Approximate values from a learned model for possibly hypothetical materials (not simulated directly).

ML-DFT (r2SCAN) run on Pd2AgAu5 (space group Pbam) finished: ω_p = 6.09 eV